* amorphous Ti/Hf-doped Ta2O5 (11 cation % Ti and 9 cation % Hf): ML-r2SCAN+rVV10 (remark: a learned potential made the glass) density 7.37 g/cm^3
* cubic ZnPbRb2F6 in Fm-3m, no. 225: ML-HSE06 ε∞ 2.49
* triclinic CaGeO3 (calcium metagermanate) in P-1, no. 2, Pd_Ca, optimal growth conditions for forming the defect: ML-r2SCAN with HSE06 band edges (remark: further charges may be stable) defect formation energy at mid-gap 1.20 eV
* Mo(Ir) alloy at 600 K: ML-r2SCAN ΔG_seg (bulk → GB) -1.28 eV
* amorphous arsenic-antimony-sulfur (30 at.% As, 17 at.% Sb and 53 at.% S): ML-HSE06 (remark: a learned potential made the glass) estimated band gap (tail states excluded) 2.36 eV
* Mg2Zn2Te3S in C2: ML-r2SCAN+rVV10 estimated E_gap 2.34 eV
* orthorhombic BeSiN2 (beryllium silicon nitride) in Pna21, no. 33, 300 K: ML-r2SCAN phonon thermal conductivity of the isotopically pure crystal 153 W/mK
* orthorhombic RhSc2Si in Amm2, no. 38: ML-r2SCAN compression modulus 110 GPa
* Y6C3TeS2 in C2221: ML-r2SCAN+rVV10 compression modulus 101 GPa
* a-Ti-Sr-Zr-Al-O (cation ratio Ti:Sr:Zr:Al = 52:28:11:9): ML-r2SCAN with HSE06's shift (remark: a learned potential made the glass; this method failed a lab check) estimated Eg (Tauc) 4.45 eV
* orthorhombic gadolinium chromite, (121) surface, from the bulk band edges: ML-r2SCAN+U valence band maximum below the vacuum level 5.87 eV
* amorphous Si60Ta30Mo10 oxide: ML-r2SCAN (remark: a learned potential made the glass) static relative permittivity εr 7.29
* strontium titanate (100) [Pm-3m] with an indium monoselenide (0001) [P63/mmc] overlayer: ML-r2SCAN+rVV10 with HSE06 band edges VBO (InSe relative to SrTiO3) 1.20 eV
* trigonal Sc9C2Os3 in P-3m1, no. 164: ML-r2SCAN estimated E_gap 0.00 eV
* hexagonal Sr3C3Te in P-6m2, no. 187, V_Sr: ML-r2SCAN with HSE06 band edges (remark: further charges may be stable) (0/-) charge transition level above the VBM 0.17 eV
* LaVF7 in P21/c, V and La on each other's sites, charge: 0: ML-r2SCAN+U antisite pair formation energy (nearby sites) 2.95 eV
* Fm-3m LaSb(100) on F-43m HfPdSn(100): ML-r2SCAN+rVV10 with HSE06 band edges (remark: this method failed a lab check) Schottky barrier Φn 0.25 eV
* Hf3Zr5Ga10Fe2 in R-3m: ML-r2SCAN plasma frequency ωp 2.17 eV
* a-Al-Si-Ca-W-O (cation ratio Al:Si:Ca:W = 45:37:14:4): ML-r2SCAN with HSE06's shift (remark: a learned potential made the glass; this method failed a lab check) estimated Eg (Tauc) 5.54 eV
* triclinic NbRbH2Cl8 in P-1, no. 2: ML-HSE06 estimated E_gap 3.43 eV
* erbium oxyselenide (0001) [P-3m1] covered by zinc silicon nitride (010) [Pna21]: ML-r2SCAN+rVV10 (remark: this method failed a lab check) work of separation W_sep 2.01 J m-2
* a-B-Hf-La-O (cation ratio B:Hf:La = 69:20:11): ML-r2SCAN+rVV10 (remark: a learned potential made the glass) E 67 GPa
* PtTe on diamond(111): ML-r2SCAN with HSE06 band edges (remark: this method failed a lab check) Schottky barrier Φn 4.03 eV
* ML antimonene on a Nb2CS2 electrode: ML-r2SCAN+rVV10 with HSE06 band edges (remark: this method failed a lab check) Schottky barrier Φn 1.59 eV
* Ta3Al2C(110) [P4132] contact to calcium oxide (100) [Fm-3m], fit 2: ML-r2SCAN+rVV10 with HSE06 band edges (remark: this method failed a lab check) Schottky barrier Φn 1.25 eV
* tetragonal MgBr2F8 in P4/mcc, no. 124: ML-r2SCAN compression modulus 30.7 GPa
* orthorhombic Pd5CoSe4 in I222, no. 23: ML-r2SCAN compression modulus 108 GPa
* trigonal V3Zr3Hf2Cl26 in P-31c, no. 163: ML-HSE06 estimated E_gap 2.69 eV
* monoclinic C6K8Cl2N4O8 in Pm, no. 6: ML-r2SCAN+rVV10 electron effective mass m* 8.8 mₑ
* GaAsSb (Sb fraction 0.3125)/InAlP (In fraction 0.3125) heterojunction, (001) orientation, at the in-plane lattice constant of AlAs0.6875Sb0.3125: ML-HSE06+SOC (remark: this method failed a lab check) VBO (GaAs0.6875Sb0.3125 relative to In0.3125Al0.6875P) 0.94 eV
* CaZnSeS in P3m1, (0001) surface: ML-r2SCAN+rVV10 surface energy 0.44 J m-2
* monoclinic Pd8CaMg2 in C2/m, no. 12: ML-r2SCAN estimated E_gap 0.00 eV